Machine-learning estimates, not calculations

film of tetragonal CuAl₂(110) on tetragonal ZrSiSe(001) by ML-r2SCAN+rVV10 → interface separation energy 0.6 J/m2